These calculated values have been blurred a little, so none is exact

4H-silicon carbide (P6$_{3}$mc), oxygen–silicon defect pair (O$_{C}$–Si$_{C}$) | approximate HSE06 | binding energy E$_{b}$ (> 0 is attractive) for O$_{C}^{+2}$ + Si$_{C}^{0}$ ⇌ (O$_{C}$–Si$_{C}$)$^{+2}$: -0.2 eV
baddeleyite-type hafnia, lanthanum–niobium defect pair (La$_{Hf}$–Nb$_{Hf}$) | approximate HSE06 | binding energy E$_{b}$ (> 0 is attractive) for La$_{Hf}^{-1}$ + Nb$_{Hf}^{-1}$ ⇌ (La$_{Hf}$–Nb$_{Hf}$)$^{-2}$: 0.01 eV